Surrogate-model predictions

ML-r²SCAN+rVV10 gives a Fddd TiSi2 (111)/F-43m InSb (110) stack (remark: this method failed a lab check: work of separation) a work of separation of 0.93 J m⁻².
ML-r²SCAN+rVV10 predicts that Cmcm SrSn(010) on Ibam Ba2ZnBi2(010) (remark: this method failed a lab check: work of separation) has a work of separation of 0.53 J m⁻².
ML-r²SCAN+rVV10 gives Pm-3n Mo3Ga(100) on Fm-3m NbC(100) a work of separation of 3.03 J m⁻².
ML-r²SCAN+rVV10 gives a Pm-3m PrCd (111)/Pm-3m LaCd (111) stack a work of separation of 2.26 J m⁻².
ML-r²SCAN+rVV10 predicts that a Cmcm VB (010)/P42/mnm SnO2 (101) stack (remark: this method failed a lab check: work of separation) has a work of separation of 3.75 J m⁻².
ML-r²SCAN+rVV10 predicts that I4/mmm Pt2Si(100) on Pnma CoB(001) has a work of separation of 3.7 J m⁻².
ML-r²SCAN+rVV10 gives R-3m Y2C(0001) on P63/mmc Hf2S(0001) a work of separation of 3.21 J m⁻².
ML-r²SCAN+rVV10 gives a P63/mmc Sr (0001)/Fddd TiSi2 (010) stack a work of separation of 1.84 J m⁻².
ML-r²SCAN+rVV10 gives a P-4m2 Si3Ge (210) [diamond structure (310)]/R-3m KLaS2 (10-14) stack a work of separation of 0.69 J m⁻².
ML-r²SCAN+rVV10 predicts that I4/mcm Mo5Si3(101) on R-3m Sb(01-15) has a work of separation of 2.33 J m⁻².
ML-r²SCAN+rVV10 predicts that Pm-3m BaSnO3(100) on Cmcm Sr2Ta2O7(010) has a work of separation of 1.23 J m⁻².
ML-r²SCAN+rVV10 predicts that a Fd-3m ZrMo2 (100)/Pm-3m LaMg (110) stack has a work of separation of 2.71 J m⁻².
ML-r²SCAN+rVV10 gives an I4/mcm Ni2B (110)/Fm-3m Li2S (111) stack (remark: this method failed a lab check: work of separation) a work of separation of 1.74 J m⁻².
ML-r²SCAN+rVV10 predicts that the interface between Li (110) and rhenium diboride-type ReB2 (11−20) (remark: this method has passed no lab check, and failed one on pairs that react) has a work of separation of 2.98 J m⁻².
ML-r²SCAN+rVV10 gives a Fd-3m YRh2 (110)/C2/c SrAl4O7 (001) stack (remark: this method failed a lab check: work of separation) a work of separation of 1.91 J m⁻².
ML-r²SCAN+rVV10 predicts that a P6222 NbSi2 (0001)/Im-3m Na (110) stack has a work of separation of 1.14 J m⁻².
ML-r²SCAN+rVV10 gives a P63/mmc Nb2AlC (0001)/C2/m TaAs2 (20-1) stack a work of separation of 3.92 J m⁻².
ML-r²SCAN+rVV10 predicts that a Pm-3m LaPb3 (100)/P-3m1 Li2CeP2 (0001) stack (remark: this method failed a lab check: work of separation) has a work of separation of 0.91 J m⁻².
ML-r²SCAN+rVV10 predicts that a Fd-3m LuRh2 (110)/I-42d ZnGeP2 (110) stack (remark: this method failed a lab check: work of separation) has a work of separation of 3.06 J m⁻².
ML-r²SCAN+rVV10 gives a Pm-3m ScPt3 (111)/Im-3m Li (111) stack a work of separation of 2.61 J m⁻².
ML-r²SCAN+rVV10 gives Pmmn Cu3Sn(001) on Fm-3m Ag(100) a work of separation of 1.76 J m⁻².
ML-r²SCAN+rVV10 predicts that a P4/mmm CoPt (100)/P213 PtAl (110) stack has a work of separation of 3.66 J m⁻².
ML-r²SCAN+rVV10 predicts that the interface between Sc (0001) and anti-anatase-type Mo2N (001) (remark: this method has passed no lab check, and failed one on pairs that react) has a work of separation of 3.82 J m⁻².
ML-r²SCAN+rVV10 gives P-3m1 Ti2O(01-11) on Fd-3m Ti2C(111) a work of separation of 4.32 J m⁻².